Estimated by a model fitted to DFT

low quartz (SiO2), C_O-K_Si pair | ML-estimated HSE06 (remark: shallow levels aren't counted) | E(+2/+1) − E_VBM: 1.94 eV